Within ML-r²SCAN with HSE06 band edges, $\mathrm{Zn_{P}}$ in gamma-manganese tetraphosphide (under the most favorable growth conditions for the defect) (remark: further charges may be stable) is found to have a formation energy with Fermi level in mid gap of 1.86 eV. $\mathrm{V_{N}}$ in scandium nitride (ScN) (space group P6$_{3}$mc) (under the most favorable growth conditions for the defect) was studied in ML-r²SCAN with HSE06 band edges (remark: further charges may be stable), where its formation energy with Fermi level in mid gap equals 0.02 eV. Within ML-r²SCAN with HSE06 band edges, $\mathrm{Ce_{La}}$ in La$_{3}$(SO$_{6}$)(BO$_{3}$) (space group P6$_{3}$) (under the most favorable growth conditions for the defect) (remark: further charges may be stable) is found to have a formation energy with Fermi level in mid gap of 0.22 eV. $\mathrm{Ce_{In}}$ in indium borate (InBO$_{3}$) (space group R$\bar{3}$c) (under the most favorable growth conditions for the defect) was studied in ML-r²SCAN with HSE06 band edges (remark: further charges may be stable), where its formation energy with Fermi level in mid gap equals 0.19 eV. $\mathrm{H_{i}}$ in Cd$_{2}$Ge$_{2}$SbP$_{3}$ (space group C2) was studied in an ML model of the study of a defect (r²SCAN, against HSE06's band edges) (remark: further charges may be stable), where its defect's formation energy in mid-gap, under the growth that favours it equals 1.29 eV. $\mathrm{N_{S}}$ in Hg$_{2}$ZnS$_{3}$ (space group Cmc2$_{1}$) (under the most favorable growth conditions for the defect) was studied in ML-r²SCAN with HSE06 band edges (remark: further charges may be stable), where its formation energy with Fermi level in mid gap equals 3.74 eV. Within an ML model of the study of a defect (r²SCAN, against HSE06's band edges), $\mathrm{Rh_{Te}}$ in lead tellurite (PbTeO$_{3}$) (space group I4/m) (remark: further charges may be stable) is found to have a defect's formation energy in mid-gap, under the growth that favours it of 2.23 eV. Within ML-r²SCAN+rVV10 with HSE06 band edges, $\mathrm{V_{Ga}}$ in CdGa$_{4}$Sb$_{4}$Te (space group P$\bar{3}$m1) (under the most favorable growth conditions for the defect) (remark: further charges may be stable) is found to have a formation energy with Fermi level in mid gap of 1.38 eV. Within ML-r²SCAN with HSE06 band edges, $\mathrm{Ta_{i}}$ in LiTa$_{3}$O$_{8}$ (space group C2/c) (under the most favorable growth conditions for the defect) (remark: further charges may be stable) is found to have a formation energy with Fermi level in mid gap of -2.72 eV. Within ML-r²SCAN with HSE06 band edges, $\mathrm{Np_{Mg}}$ in ringwoodite (magnesium orthosilicate) (under the most favorable growth conditions for the defect) (remark: further charges may be stable) is found to have a formation energy with Fermi level in mid gap of 2.39 eV. $\mathrm{S_{F}}$ in Li$_{3}$TlF$_{6}$ (space group P2$_{1}$/c) (under the most favorable growth conditions for the defect) was studied in ML-r²SCAN+rVV10 with HSE06 band edges (remark: further charges may be stable), where its formation energy with Fermi level in mid gap equals 4.06 eV. Within an ML model of the study of a defect (r²SCAN, against HSE06's band edges), $\mathrm{Be_{Al}}$ in ordered Sc$_{0.25}$Al$_{0.75}$N (space group Amm2) (remark: further charges may be stable) is found to have a defect's formation energy in mid-gap, under the growth that favours it of 1.38 eV. $\mathrm{Dy_{Zn}}$ in Zn$_{2}$Ti$_{3}$O$_{8}$ (space group P4$_{3}$32) (under the most favorable growth conditions for the defect) was studied in ML-r²SCAN with HSE06 band edges (remark: further charges may be stable), where its formation energy with Fermi level in mid gap equals -0.12 eV. $\mathrm{C_{As}}$ in arsenic trisulfide (As$_{2}$S$_{3}$) (space group P$\bar{1}$) (under the most favorable growth conditions for the defect) was studied in ML-r²SCAN+rVV10 with HSE06 band edges (remark: further charges may be stable), where its formation energy with Fermi level in mid gap equals 2.13 eV. Within an ML model of the study of a defect (r²SCAN, against HSE06's band edges), $\mathrm{H_{i}}$ in CdAlSbTe (space group R3m) (remark: further charges may be stable) is found to have a defect's formation energy in mid-gap, under the growth that favours it of 1.78 eV. Within ML-r²SCAN with HSE06 band edges, $\mathrm{Fe_{i}}$ in strontium oxide (SrO) (space group Fm$\bar{3}$m) (under the most favorable growth conditions for the defect) (remark: further charges may be stable) is found to have a formation energy with Fermi level in mid gap of 3.64 eV. Within ML-r²SCAN with HSE06 band edges, interstitial H in ZnSnP2 (space group I-42d) (in the growth that favours it most) (remark: further charges may be stable) is found to have a formation energy with Fermi level in mid gap of 1.61 eV. $\mathrm{La_{W}}$ in lanthanum tungsten nitride (LaWN$_{3}$) (space group C2/c) (under the most favorable growth conditions for the defect) was studied in ML-r²SCAN with HSE06 band edges (remark: further charges may be stable), where its formation energy with Fermi level in mid gap equals 4.34 eV. Within ML-r²SCAN with HSE06 band edges, $\mathrm{V_{H}}$ in C$_{21}$H$_{18}$O$_{7}$ (space group P1) (under the most favorable growth conditions for the defect) (remark: further charges may be stable) is found to have a formation energy with Fermi level in mid gap of 1.45 eV. Within ML-r²SCAN+rVV10 with HSE06 band edges, $\mathrm{Cr_{Zn}}$ in MgZn$_{2}$Te$_{3}$ (space group Cc) (under the most favorable growth conditions for the defect) (remark: further charges may be stable) is found to have a formation energy with Fermi level in mid gap of 0.92 eV. Within ML-r²SCAN with HSE06 band edges, Cl on O's site in Y4Al2O9 (space group P21/c) (in the growth that favours it most) (remark: further charges may be stable) is found to have a formation energy with Fermi level in mid gap of -0.04 eV. Li on Zn's site in ZnIn2TeSe3 (space group P1) (in the growth that favours it most) was studied in ML-r²SCAN+rVV10 with HSE06 band edges (remark: further charges may be stable), where its formation energy with Fermi level in mid gap equals 0.44 eV. Sr vacancy in SrPd2O2 (space group I41/amd) (in the growth that favours it most) was studied in ML-r²SCAN with HSE06 band edges (remark: further charges may be stable), where its formation energy with Fermi level in mid gap equals 0.58 eV. Within ML-r²SCAN with HSE06 band edges, $\mathrm{Ga_{i}}$ in BaLaGaTiO$_{6}$ (space group F$\bar{4}$3m) (under the most favorable growth conditions for the defect) (remark: further charges may be stable) is found to have a formation energy with Fermi level in mid gap of 3.31 eV.